Values estimated by a neural network for known or invented materials (not calculations)

1. TiMn₂Al₁₀Co₈Au (P3m1): ML-r2SCAN meta-GGA formation energy -0.45 eV/atom
2. Rb₈I₇BrO₂₄ (P3̄m1), (112̄0) surface: ML-r2SCAN+rVV10 ionization potential 6.02 eV